Surrogate-model predictions for materials that may not exist (not calculations).

According to ML-DFT-r2SCAN, the (001) surface plane of Li3Mo2Pd18Rh16W15 [Cm] has a surface energy per unit area of 1.33 J m-2.
According to ML-DFT-r2SCAN, the (10-11) surface of Fr3Bi2Br6F3 [P-3m1] has a surface energy per unit area of 0.12 J m-2.
At the ML-DFT-r2SCAN level, the (001) surface plane of SrCa2PN [P4/mmm] shows a surface energy per unit area of 0.83 J m-2.
At the ML-DFT-r2SCAN level, the (210) surface plane of RuSnTe [P2_13] shows a surface energy per unit area of 1.02 J m-2.
According to ML-DFT-r2SCAN, the (001) surface plane of Ti2Ta3Mo4 [I4/mmm] has a surface energy per unit area of 2.15 J m-2.
At the ML-DFT-r2SCAN level, the (100) surface plane of CuAu5 [Amm2] shows a surface energy per unit area of 0.99 J m-2.
At the ML-DFT-r2SCAN level, the (100) surface plane of Hg2SiSe4 [P-42m] shows a surface energy per unit area of 0.21 J m-2.
At the ML-DFT-r2SCAN level, the (010) surface plane of K2Pt3ThCl12 [P-1] shows a surface energy per unit area of 0.11 J m-2.
According to ML-r²SCAN+rVV10, the (11-20) surface plane of Sr3P [P6_3/mcm] has a surface energy per unit area of 0.41 J m-2.
At the ML-r²SCAN+rVV10 level, the (010) surface plane of CsCd5Cl11 [C2/m] shows a surface energy per unit area of 0.31 J m-2.
At the ML-DFT-r2SCAN level, the (111) surface plane of Zr5RuSc3 [P4/mmm] shows a surface energy per unit area of 1.63 J m-2.
According to ML-DFT-r2SCAN, the (010) surface plane of BaCeGaO4 [P2_12_12_1] has a surface energy per unit area of 0.90 J m-2.
At the ML-DFT-r2SCAN level, the (110) surface plane of BaAgPb4 [Cmcm] shows a surface energy per unit area of 0.41 J m-2.
According to ML-DFT-r2SCAN, the (001) surface plane of SrSi4 [C2/m] has a surface energy per unit area of 0.74 J m-2.
At the ML-DFT-r2SCAN level, the (001) surface of Er2Mn3Pd15 [P4/mmm] shows a surface energy per unit area of 1.61 J m-2.
According to ML-r²SCAN+D4, the (101) surface of Sb4Te3S3 [P4/mnc] has a surface energy per unit area of 0.24 J m-2.
At the ML-DFT-r2SCAN level, the (10-10) surface of BaSnO3 [P63/mmc] shows a surface energy per unit area of 0.97 J m-2.
According to ML-DFT-r2SCAN, the (010) surface of Al2TeS2 [Cc] has a surface energy per unit area of 0.46 J m-2.
At the ML-DFT-r2SCAN level, the (0001) surface plane of Hf3Ti2TaN6 [P-6m2] shows a surface energy per unit area of 2.58 J m-2.
At the ML-r²SCAN+rVV10 level, the (100) surface plane of Pd3Sc2S6 [I-43m] shows a surface energy per unit area of 0.79 J m-2.
At the ML-DFT-r2SCAN level, the (001) surface plane of MgHg8Cd7O16 [C2/m] shows a surface energy per unit area of 0.51 J m-2.
At the ML-DFT-r2SCAN level, the (22-43) surface plane of Li2In3Au [R-3m] shows a surface energy per unit area of 0.51 J m-2.
According to ML-DFT-r2SCAN, the (11-1) surface plane of Cs2SiS4 [C2/m] has a surface energy per unit area of 0.15 J m-2.
According to ML-DFT-r2SCAN, the (121) surface of VZn3 [P2/c] has a surface energy per unit area of 1.47 J m-2.